Machine-learning estimates, not calculations

A Mn–Te defect pair (MnZn–TeS) in zinc-blende ZnS was studied in ML-DFT-HSE06, where its binding energy (positive if they attract) (Mn_Zn(0) + Te_S(0) → Mn_Zn–Te_S(0)) equals 0.27 eV.
A vacancy of In next to a vacancy of In in bixbyite In2O3 (Ia-3) was studied in estimated DFT-HSE06, where its binding energy (positive if they attract) (v_In(0) + v_In(0) → v_In–v_In(0)) equals 1.31 eV.
A P–Re defect pair (PO–ReHf) in polar orthorhombic hafnium(IV) oxide (#29) was studied in ML-predicted DFT-HSE06, where its binding energy (positive if they attract) (between neutral defects) equals 2.59 eV.
B on Mo's site next to N on S's site in 2H-MoS2 (P63/mmc) was studied in estimated DFT-HSE06, where its binding energy (positive if they attract) (B_Mo(0) + N_S(0) → B_Mo–N_S(0)) equals 0.38 eV.
A Se–C defect pair (Se_{C}–C_{i}) in diamond (carbon) was studied in ML-predicted DFT-HSE06, where its binding energy (positive if they attract) (Fermi level at mid-gap) equals 4.34 eV.
A P–Te defect pair (PGe–TeGe) in alpha-germanium was studied in ML-DFT-HSE06, where its binding energy (positive if they attract) (Fermi level at the valence band's top) equals -1.01 eV.
Within ML-estimated DFT-HSE06, In on Ga's site next to interstitial Mn in beta-Ga2O3 (C2/m) is found to have a binding energy (positive if they attract) (Fermi level at the host's own trapped hole's level) of -0.09 eV.
Within ML-DFT-HSE06, an Ag–P defect pair (AgSi–PSi) in α-quartz silicon(IV) oxide is found to have a binding energy (positive if they attract) (Ag_Si(-3) + P_Si(+1) → Ag_Si–P_Si(-2)) of 3.12 eV.
Within surrogate DFT-HSE06, a Mg–Na defect pair (Mg_{Zn}–Na_{i}) in wurtzite zinc monoxide (#186) is found to have a binding energy (positive if they attract) (Mg_Zn(0) + Na_i(+1) → Mg_Zn–Na_i(+1)) of 0 eV.
An Ag–Te defect pair (AgSi–TeSi) in c-elemental silicon was studied in surrogate DFT-HSE06, where its binding energy (positive if they attract) (Ag_Si(-1) + Te_Si(+1) → Ag_Si–Te_Si(0)) equals 2.06 eV.
Within surrogate DFT-HSE06, an Al–F defect pair (Al_{Si}–F_{i}) in 3C-carborundum (#216) is found to have a binding energy (positive if they attract) (Al_Si(-1) + F_i(-1) → Al_Si–F_i(-2)) of -0.29 eV.
Within surrogate DFT-HSE06, a Fe–Zr defect pair (FeZr–ZrHf) in ordered Hf0.5Zr0.5O2 (#7) (an ordered alloy) is found to have a binding energy (positive if they attract) (Fe_Zr(-1) + Zr_Hf(0) → Fe_Zr–Zr_Hf(-1)) of 0.12 eV.
A Ta–Y defect pair (TaSn–YSn) in tetragonal tin(II) oxide was studied in ML-DFT-HSE06, where its binding energy (positive if they attract) (Ta_Sn(+1) + Y_Sn(+1) → Ta_Sn–Y_Sn(+2)) equals -0.16 eV.
Within surrogate DFT-HSE06, K on Si's site next to Zr on Si's site in beta-Si3N4 (P63/m) is found to have a binding energy (positive if they attract) (K_Si(0) + Zr_Si(0) → K_Si–Zr_Si(0)) of 0.69 eV.
Within ML-predicted DFT-HSE06, a Br–Se defect pair (BrO–SeO) in rutile titanium(IV) oxide is found to have a binding energy (positive if they attract) (between neutral defects) of 0.08 eV.
A Mn–Ti defect pair (MnB–TiB) in c-boron nitride was studied in estimated DFT-HSE06, where its binding energy (positive if they attract) (Mn_B(-1) + Ti_B(0) → Mn_B–Ti_B(-1)) equals 0.99 eV.
Within ML-estimated DFT-HSE06, Fe on Zr's site next to Lu on Zr's site in monoclinic ZrO2 (P21/c) is found to have a binding energy (positive if they attract) (Fe_Zr(0) + Lu_Zr(-1) → Fe_Zr–Lu_Zr(-1)) of 0.19 eV.
A Ti–Zn defect pair (TiIn–ZnGa) in indium gallium zinc oxide (InGaZnO4) (#10) (an ordered alloy) was studied in surrogate DFT-HSE06, where its binding energy (positive if they attract) (Fermi level at the conduction band's bottom) equals 0.38 eV.
Within ML-predicted DFT-HSE06, a Ga–Ga defect pair (GaP–GaP) in zinc-blende indium monophosphide (#216) is found to have a binding energy (positive if they attract) (Fermi level at the conduction band's bottom) of -0.23 eV.
Ag on Be's site next to interstitial Na in α-BeO was studied in ML-predicted DFT-HSE06, where its binding energy (positive if they attract) (Fermi level at the valence band's top) equals -0.25 eV.
A Hf–P defect pair (HfAl–PAl) in w-aluminium nitride was studied in estimated DFT-HSE06, where its binding energy (positive if they attract) (Hf_Al(+1) + P_Al(+2) → Hf_Al–P_Al(+3)) equals -0.93 eV.
Within estimated DFT-HSE06, a Lu–vacancy defect pair (LuAl–VO) in theta-aluminum(III) oxide is found to have a binding energy (positive if they attract) (Lu_Al(0) + v_O(0) → Lu_Al–v_O(0)) of 0.49 eV.
Within ML-predicted DFT-HSE06, a Ta–vacancy defect pair (TaZr–VO) in zircon-type ZrSiO4 is found to have a binding energy (positive if they attract) (Ta_Zr(-1) + v_O(-1) → Ta_Zr–v_O(-2)) of 1.2 eV.
An Ag–Fe defect pair (Ag_{Cd}–Fe_{i}) in zinc-blende cadmium(II) telluride was studied in ML-estimated DFT-HSE06, where its binding energy (positive if they attract) (Ag_Cd(-1) + Fe_i(0) → Ag_Cd–Fe_i(-1)) equals 0.13 eV.
A Bi–Sc defect pair (BiGe–ScSi) in zinc-blende Si0.5Ge0.5 (an ordered alloy) was studied in ML-DFT-HSE06, where its binding energy (positive if they attract) (Fermi level at the valence band's top) equals 0.52 eV.
A F–F defect pair (F_{O}–F_{i}) in cuprite red copper oxide was studied in surrogate DFT-HSE06, where its binding energy (positive if they attract) (between neutral defects) equals 2.29 eV.
A Cu–F defect pair (CuGa–FSb) in zinc-blende gallium(III) antimonide was studied in ML-DFT-HSE06, where its binding energy (positive if they attract) (Cu_Ga(-2) + F_Sb(0) → Cu_Ga–F_Sb(-2)) equals 0.6 eV.
A Ti–C defect pair (Ti_{Si}–C_{i}) in hafnon (hafnium(IV) silicate) was studied in ML-predicted DFT-HSE06, where its binding energy (positive if they attract) (between neutral defects) equals 0.9 eV.
Within ML-predicted DFT-HSE06, an As–Be defect pair (AsCe–BeCe) in ceria (ceric oxide) (#225) is found to have a binding energy (positive if they attract) (As_Ce(+1) + Be_Ce(+2) → As_Ce–Be_Ce(+3)) of 0.78 eV.
A Nb–Se defect pair (NbGe–SeO) in rutile germanium(IV) oxide was studied in estimated DFT-HSE06, where its binding energy (positive if they attract) (between neutral defects) equals -0.05 eV.
A Co–H defect pair (Co_{i}–H_{i}) in zinc-blende gallium monoarsenide was studied in surrogate DFT-HSE06, where its binding energy (positive if they attract) (Co_i(+1) + H_i(-1) → Co_i–H_i(0)) equals 0.87 eV.
Within ML-estimated DFT-HSE06, a Mg–Mn defect pair (Mg_{La}–Mn_{i}) in hexagonal lanthanum sesquioxide is found to have a binding energy (positive if they attract) (between neutral defects) of 3.53 eV.